{"compound": "monoclinic FeMn₂TeO₆", "space_group": "C2/c", "method": "ML-r2SCAN+U shifted to the HSE06 gap", "efficiency of an ideal solar cell 0.5 μm thick by direct absorption [%]": 11.3}
{"compound": "triclinic W₄CoK₄O₁₅", "space_group": "P1̄", "method": "ML-r2SCAN+U shifted to the HSE06 gap", "efficiency of an ideal solar cell 0.5 μm thick by direct absorption [%]": 0.0}